Compound  Symmetry  Method  Bulk modulus [GPa]
Co3(PO4)4  P21/c  ML-r2SCAN+U  45.9
Sr4Pt2Au  R-3m  ML-r2SCAN  41.9
Bi2ZnPtO6  P21/c  ML-r2SCAN  136
ordered Zn0.4Mg0.6Te  P212121  ML-r2SCAN  40.4
Hf3Mg3Sc8GaAu  P-6m2  ML-r2SCAN  71
Hf5Nb3B13  P6/mmm  ML-r2SCAN  261
RbLiBaCaH6  F-43m  ML-r2SCAN  26.2
FeRh6Al3  P21/m  ML-r2SCAN  220